Estimated by a model fitted to DFT

formula; theory; remark; W_sep [J/m2]
BaCu2O2(001)/Zn3P2(001); ML-r2SCAN+rVV10; -; 1.28
hexagonal Co(0001)/TlBiTe2(0001); ML-r2SCAN+rVV10; this method failed a lab check: work of separation; 0.65